Compound & Space group & System & Functional & Result \\
\hline
Fe4Co5 & P4/mmm & (110)-oriented surface & ML-r2SCAN meta-GGA & work function Φ 4.88 eV \\
AcCdGaSb2S4 & P2_1 & (102)-oriented surface, from the bulk band edges & ML-r2SCAN meta-GGA & VBM depth below vacuum 4.98 eV \\